Predictions of a model fitted to DFT for known or invented materials (not simulated directly)

We ran ML-DFT-r2SCAN on Sc$_{2}$Mn$_{2}$GaSiC (Cm, monoclinic) and found that its plasma frequency is 2.01 eV.
We ran ML-G0W0 with spin-orbit coupling on BaAlPbH (P3m1, trigonal) and found that its estimated band gap is 0.72 eV.
We ran ML-r2SCAN+rVV10 on the Ta$_{2}$PdTe$_{6}$ homobilayer (remark: this method failed a lab check) and found that its work of separation is 0.352 J/m².
We ran an ML model of a dielectric-dependent hybrid with spin–orbit coupling on KNbO$_{3}$/BaSnO$_{3}$ (substrate: PrScO$_{3}$(001)) (remark: this method failed a lab check) and found that its hole barrier from the first layer into the second is 0.64 eV.